Approximate values: calculated results with some random noise added.

Note that the approximate r2SCAN+rVV10 work of separation without relaxation for a HfTe2 contact to 1L-WSSe (Se side down) is 0.7 J m-2.
For the ideal work of separation with unrelaxed surfaces of ZrO2 with a crystalline Nb3TaC4 metal gate (remark: a learned potential made the glass), approximate r2SCAN meta-GGA yields about 1.9 J m-2.
Approximate r2SCAN meta-GGA puts the ideal work of separation with unrelaxed surfaces for Al2O3 with a crystalline HfTaN2 metal gate, interfacial oxygen 2 nm⁻² (remark: a learned potential made the glass) at about 2.00 J m-2.
Using approximate r2SCAN meta-GGA, we find that the ideal work of separation with unrelaxed surfaces for Al2O3 with a largely disordered Mg metal gate, interfacial oxygen 2 nm⁻² (remark: a learned potential made the glass) is 3.15 J m-2.
For a TiN(110) contact to 1L-BiOBr (remark: the sheet didn't stay whole), the approximate r2SCAN+rVV10 work of separation without relaxation is 1.12 J m-2.
Question: For crystalline HfTaC2 on amorphous HfO2 (remark: a learned potential made the glass), what is the ideal work of separation with unrelaxed surfaces in approximate r2SCAN meta-GGA? Answer: 2.63 J m-2.
Result for crystalline Ta3TiN4 on amorphous HfO2 with 7 O/nm² between them (remark: a learned potential made the glass), approximate r2SCAN meta-GGA level, ideal work of separation with unrelaxed surfaces: 4.3 J m-2.
